Compound  Symmetry  Case  Method  Result
Ir8Cu8CaBa15O48  #82  -  ML-r2SCAN+U  largest atomic moment 1.13 μB
SnPdMn  #62  -  ML-r²SCAN  reflectance (650 nm) 54.5 %
triple perovskite Ta2NiSr3O9  -  at 300 K  ML-r2SCAN+U  lattice thermal diffusivity 1.43 mm²/s
IrCa2Sr  #63  -  ML-r²SCAN  states at Fermi level 0.565 per eV per atom
RhPt7Ir2Nb26  #131  -  ML-r²SCAN  interband ε2 (1.5 eV) 46.4
La16YIn3TePt3  #123  -  ML-r²SCAN  interband ε2 (1.25 eV) 35.3
TmPd15In4  P4/mmm  -  ML-r²SCAN  sunlight absorbed by an opaque piece 38.3 %
PuYCu2Te4  #10  -  ML-r2SCAN+rVV10 shifted to the HSE06 gap  predicted onset above band gap 0.280 eV
GaFeYS4  #91  -  ML-r²SCAN  mean field temperature 210 K
KMg5Sn2  R-3m  -  ML-r²SCAN  interband ε2 (2 eV) 27.3
Al7Au4La3  #12  -  ML-r²SCAN  width of hyperbolic range 0.000 eV
FeGa3V3B2O14  #2  -  ML-r2SCAN+U  predicted gap slope with log volume 1.33 eV
HfMg2SiBi4O12  #146  -  ML-r2SCAN shifted to the HSE06 gap  onset of direct absorption at 1 per μm 4.38 eV
Nd3RuGa3Sn2  P-62m  -  ML-r²SCAN  bulk over shear modulus 1.81
ZnTiSe3  C2221  -  ML-r2SCAN+rVV10  resistivity times mean free path along worst axis 729 ×10⁻¹⁶ Ω m²
Ta2MnO6  #12  at 300 K  ML-r2SCAN+rVV10  lattice thermal conductivity (c) 4.2 W/(m K)